# Predictions of a model fitted to DFT for real and hypothetical materials (not simulated directly)

BrMg3Tl [Pm-3m] was studied in ML-DFT (r2SCAN), where its plasma frequency equals 3.1 eV.
Within ML-DFT (r2SCAN), La4Ir3Pd [Pmm2] is found to have a plasma frequency of 3.6 eV.
Within ML-DFT (r2SCAN), Pt3ZnAlBa [P321] is found to have a plasma frequency of 3.7 eV.
NiNbSe5 [Cmcm] was studied in ML-r²SCAN+rVV10, where its plasma frequency equals 3.1 eV.
Sc2HfRh3Ge3 [Immm] was studied in ML-DFT (r2SCAN), where its plasma frequency equals 3.2 eV.
Ga5Sc4 [I4/mmm] was studied in ML-DFT (r2SCAN), where its plasma frequency equals 3.1 eV.
Ga4AuPtLa2 [Amm2] was studied in ML-DFT (r2SCAN), where its plasma frequency equals 3.3 eV.
ZnSc [Cmcm] was studied in ML-DFT (r2SCAN), where its plasma frequency equals 4.0 eV.
Within ML-DFT (r2SCAN), Th3Te [Pbcm] is found to have a plasma frequency of 2.9 eV.
SnPtMg2Sr [I4mm] was studied in ML-DFT (r2SCAN), where its plasma frequency equals 4.8 eV.
Within ML-DFT (r2SCAN), Ca2RhSi2 [P4/mbm] is found to have a plasma frequency of 3.1 eV.
Within ML-DFT (r2SCAN), SrPt5As [P4/mmm] is found to have a plasma frequency of 4.1 eV.